ML estimates for materials that may not exist (not simulated directly)

Na(110)/MoB$_2$(10−14) interface; ML-r2SCAN+rVV10 (remark: this method failed a lab check); work of interfacial separation per unit area 1.6 J m⁻²